Properties predicted by machine learning for possibly hypothetical materials (not simulated directly):

We ran ML-DFT (r2SCAN) on Ti4Ge4SeN in Pmc21 and found that its formation enthalpy is -0.8 eV per atom.

We ran ML-r²SCANh on thorium pyrophosphate in Cmcm and found that its formation enthalpy is -3.1 eV per atom.